compound; symmetry; case; functional; remark; result
SiO2(001) (P4_32_12)/tetragonal Cu2ZnGeSe4(001); -; -; ML-r2SCAN+rVV10 with HSE06 band edges; -; valence band offset of SiO2 with respect to Cu2ZnGeSe4 -3.5 eV
Mg7GeSe2S6; No. 225; -; ML-HSE06; -; clamped-ion dielectric permittivity ε(∞) 6.1
Gd8Lu7RhO24; No. 2; T/K = 300; ML-r2SCAN; -; lattice contribution to thermal conductivity in the isotopically pure limit 4 W/(m·K)
Mg3CdS4; No. 139; -; ML-r2SCAN+rVV10; without LO-TO splitting; maximum zone-center phonon frequency (no LO-TO splitting) 314 cm⁻¹
Mn3Al4Ag; No. 85; -; ML-r2SCAN; -; G-modulus 59 GPa
Cu3Te2S; No. 15; -; ML-r2SCAN+rVV10; -; estimated bandgap energy 0.0 eV
SiO2; C2/c; interstitial H; an ML model of the study of a defect (r2SCAN, against HSE06's band edges); further charges may be stable; formation energy of the defect with the Fermi level at mid-gap, under growth conditions that favour it 2.0 eV
LaBiTl2O2S2; P4mm; -; ML-r2SCAN; -; clamped-ion dielectric permittivity ε(∞) 9
Tc3InGa; No. 221; neutral V_Ga defect, in the gallium-rich limit; ML-PBEsol; -; formation energy E_f 2.5 eV
NaSc2AsS2; No. 160; carriers: holes; ML-HSE06 with spin-orbit coupling where it matters, averaged at 300 K, over all directions; -; average hole effective mass (HSE06) 0.4 m_0
In0.1875Al0.8125As0.5625P0.4375/In0.9375Al0.0625P on InP(110); -; -; ML-HSE06+SOC; this method failed a lab check; valence band offset of In0.1875Al0.8125As0.5625P0.4375 with respect to In0.9375Al0.0625P 0.1 eV
Ta6Mn2V2NiW8; No. 143; -; ML-r2SCAN; -; G-modulus 103 GPa
CuTiTaO5; No. 62; -; ML-HSE06; -; estimated bandgap energy 2.6 eV
tetragonal MnPt(101)/cubic C(100); -; -; ML-r2SCAN+rVV10 with HSE06 band edges; this method failed a lab check; Schottky barrier height for electrons 4.4 eV
amorphous gallium-germanium-selenium-sulfur (20 at.% Ga, 13 at.% Ge, 61 at.% Se and 6 at.% S); -; -; an ML model of a learned potential; -; volumetric mass density 4.2 g/cc
monolayer MoSe2 on NbC(100); -; -; ML-r2SCAN+rVV10 with HSE06 band edges; this method failed a lab check; Schottky barrier height for electrons 0.3 eV